ML estimates for known or invented materials.

Calculations on Bi2InZr4 (I-42d) with ML-r2SCAN yield an elastic modulus c12 of 66 GPa.

Calculations on AuPdMg2 (Fm-3m) with ML-r2SCAN yield a Young's modulus E of 92 GPa.

With ML-HSE06, we obtain for Be2FrI4Cl3 (P21/m) an estimated lowest direct bandgap including spin-orbit interaction of 2.69 eV.

With ML-r2SCAN+rVV10, we obtain for P4/nmm SmSF(001) on I-42d CdGeAs2(110) an interface dipole potential of 0.02 eV.

Calculations on LaCa2PO6 (Pc) (at 300 K) with ML-r2SCAN yield a lattice component of thermal diffusivity of 0.79 mm²/s.

With ML-r2SCAN+U, we obtain for TaFeMnO6 (P42nm) an electron m* (∥ c) of 2.71 m0.

Calculations on InAgMg2 (Pmm2) with ML-r2SCAN yield a VLT (10 nm film) of 16.6 %.

With ML-r2SCAN, we obtain for Ba2Li2SbP (P-6m2) a r2SCAN band gap without spin-orbit coupling of 1.06 eV.

Calculations on Mn on Sb's site in InAl4Sb5 (Imm2) with ML-HSE06 (remark: further charges may be stable) yield an E_c − ε(0/−1) of 1.47 eV.

With ML-r2SCAN, we obtain for In3RbK2As12 (P1) a Young's modulus E of 28.1 GPa.

With ML-r2SCAN+rVV10, we obtain for OsTe2Br12 (C2/m) a largest sphere-integrated spin magnetisation of 1.15 μ_B.

Calculations on CaTi2O4 (001) on a VS4 (11-1) substrate with ML-r2SCAN+rVV10 yield a closest atomic contact across the interface of 2.41 Å.

With ML-r2SCAN, we obtain for Ag5B (C2/m) an elastic modulus c66 of 33.5 GPa.

Calculations on Mo5Y2La5N12 (Pmmn) with ML-r2SCAN yield an average speed of sound of 4.19 km/s.

With ML-r2SCAN+rVV10, we obtain for VTi3NaO3 (R3m) a magnetic moment of 0.001 μ_B/atom.

Calculations on C7H8BrCuClO (P-1) with ML-r2SCAN+rVV10 yield an electron effective mass for density of states calculations of 11.4 m0.

With ML-r2SCAN+rVV10, we obtain for PtS (101) on a Ta3Al2C (110) substrate a closest atomic contact across the interface of 2.25 Å.

With ML-r2SCAN, we obtain for Pt7Y3Si2 (Cmmm) a width of the photon-energy range with hyperbolic dispersion of 0.000 eV.

With ML-r2SCAN shifted to the HSE06 gap, we obtain for BaSrP2O7 (Pnma) a direct absorption edge (α = 10 μm⁻¹) of 8.61 eV.

With ML-r2SCAN+rVV10 and r2SCAN, we obtain for Sn2Sr6B2S11 (P21) a polaronic hole mass of 3.9 m0.

With ML-r2SCAN, we obtain for W2Mn (C2/m) a solar-weighted absorptance of an optically thick sample of 38.4 %.

With ML-HSE06, we obtain for RbScBi3BrO7 (P-1) a normal-incidence reflectivity from ε_∞ of 0.123.

With ML-r2SCAN, we obtain for Sn6Th6Sr (P6/mmm) an ε_2 at 633 nm of 21.7.

Calculations on Au6BaSi2 (P4/mmm) with ML-r2SCAN yield an imaginary part of the interband dielectric function at 1.25 eV of 26.4.